Within ML-r²SCAN, amorphous HfO2 with a crystalline Mo3HfC4 overlayer, interfacial oxygen 2 nm⁻² (remark: a learned potential made the glass; this method failed a lab check) is found to have an eWF of 4.03 eV.

amorphous 83.3Ta2O5·14.8BaO·1.9B2O3 was studied in ML-r2SCAN+rVV10 (remark: a learned potential made the glass), where its density (d) equals 7.31 g/cm3.

Within ML-r2SCAN with HSE06 band edges, an YGe contact on Cd2SeTe (001) (remark: this method failed a lab check) is found to have an electron barrier height of -0.21 eV.

HgZn6O7 (space group P63) was studied in ML-r²SCAN, where its r2SCAN electronic dielectric constant equals 5.25.

Within ML-r2SCAN+rVV10 with HSE06 band edges, a NiSi2 (110) contact to ZnF2 (110) (remark: this method failed a lab check) is found to have an electron barrier height of 1.29 eV.

Within ML-HSE06, a-As22Sb8Te61Se9 (remark: a learned potential made the glass) is found to have a predicted E_g excluding tail states of 1.29 eV.

The Zn_Ga defect in silver gallium sulfide (AgGaS2) (space group I-42d) (in the growth that favours it most) was studied in ML-r2SCAN with HSE06 band edges (remark: further charges may be stable), where its defect formation energy E^f for a mid-gap Fermi level equals 0.12 eV.

the interface of CaZrxHf1−xO3 (x = 0.25) with LaAlxSc1−xO3 (x = 0.5) (substrate: SrTiO3(001)) was studied in an ML model of a dielectric-dependent hybrid + spin-orbit coupling (remark: this method failed a lab check), where its valence band discontinuity ΔE_v (positive if higher in CaZr0.25Hf0.75O3) equals -0.36 eV.

Within ML-r²SCAN, the La–Co exchange defect in CaLa2CoO6 (space group P21/c) (charge: 0) is found to have an antisite pair formation energy (nearby sites) of 3.31 eV.

a HfSi contact on AlAs (110) was studied in ML-r²SCAN, where its areal energy density of the interface equals 1.16 J/m².

Within ML-r²SCAN, Fe16SbAs3P12 (0001) (space group R3m) is found to have a vacuum work function of 4.92 eV.

Within ML-r2SCAN+rVV10, TlInPo2 (space group I4/mcm) is found to have a ΔE_f of -0.31 eV atom⁻¹.

Within ML-r²SCAN, amorphous 91.2ZrO2·3.6La2O3·5.2TiO2 (remark: a learned potential made the glass) is found to have a DC dielectric constant of 24.3.

a-Ti18As37Te45 was studied in ML-HSE06 (remark: a learned potential made the glass), where its predicted E_g excluding tail states equals 1.48 eV.

Within ML-r2SCAN+rVV10, TiN (001) on a Ti2N (101) substrate (remark: this method failed a lab check) is found to have an interfacial cleavage energy of 2.75 J/m².

Within ML-r²SCAN, Mn2Fe2SnGe (11-20) (space group P3m1) is found to have a vacuum work function of 4.40 eV.

Within ML-r²SCAN, ScCo6Ge6 (10-10) (space group P-62m) is found to have a vacuum work function of 4.32 eV.

Within ML-HSE06, the As_O defect in MgSi2O5 (space group P-1) (remark: further charges may be stable) is found to have a (0/-1) charge transition level above the VBM of 3.83 eV.

Within ML-r2SCAN+rVV10 with HSE06 band edges, Co(0001) on BaO-ended BaTiO3(001) (cubic perovskite structure) is found to have an electron barrier height of 1.38 eV.

Li2PbBaF8 (space group Cmmm) was studied in ML-r²SCAN, where its effective hole mass equals 5.5 m₀.

The neutral V_Sr defect in SrMg2Sb2 (space group P-3m1) (Sr-rich) was studied in ML-r2SCAN+rVV10, where its E_f equals 4.56 eV.

amorphous 34.1Al2O3·51.9GeO2·14.1Sc2O3 was studied in ML-r²SCAN (remark: a learned potential made the glass), where its predicted electronic band gap taking tail states into account equals 3.87 eV.

C4H18Ca2I4O8 (space group P21/c) was studied in ML-r2SCAN+rVV10, where its effective hole mass equals 3.22 m₀.

Within ML-r²SCAN, CaZn2(AsO4)2 (space group P-1) is found to have an electron effective mass m* of 0.43 m₀.